formula  method  remark  Young's modulus [GPa]
amorphous Zn69In19W12 oxide  ML-r²SCAN+rVV10  a learned potential made the glass  88
a-Y0.69Al0.31Ox  ML-r²SCAN+rVV10  a learned potential made the glass  116
Ti0.66P0.18B0.1C0.06 amorphous alloy  ML-DFT-r2SCAN  a learned potential made the glass; the modulus is about 15% above a fully relaxed glass's  160
amorphous Ta70B18N5Nb7  ML-DFT-r2SCAN  a learned potential made the glass; the modulus is about 15% above a fully relaxed glass's  196